Estimated by a model fitted to DFT

Pnnm Pd2B(101) on Fm-3m PbTe(110) by ML-r²SCAN+rVV10 (remark: this method failed a lab check: work of separation) => work of separation per unit area 1.24 J/m^2
R-3m KLuS2(10-14) on P63/m Si3N4(10-10) by ML-r²SCAN+rVV10 => work of separation per unit area 1.37 J/m^2
P63/mmc Ru2B3(10-10) on P42/mnm CrO2(100) by ML-r²SCAN+rVV10 => work of separation per unit area 2.69 J/m^2
YbIn(100) (Pm-3m) deposited on LaNi₂(100) (Fd-3m) by ML-r²SCAN+rVV10 => work of separation per unit area 2.74 J/m^2
OsSi(110) (P2₁3) deposited on ZrSe₃(001) (P2₁/m) by ML-r²SCAN+rVV10 => work of separation per unit area 1.01 J/m^2
Cu(110) (Fm-3m) deposited on InGaP₂(100) (P-4m2) [zincblende (110)] by ML-r²SCAN+rVV10 (remark: this method failed a lab check: work of separation) => work of separation per unit area 1.79 J/m^2
MgCu₂(111) (Fd-3m) deposited on Ni₂In₃(01-11) (P-3m1) by ML-r²SCAN+rVV10 => work of separation per unit area 2.38 J/m^2
MgSiAs₂(101) (I-42d) deposited on SnF₃(100) (Fm-3m) by ML-r²SCAN+rVV10 => work of separation per unit area 0.86 J/m^2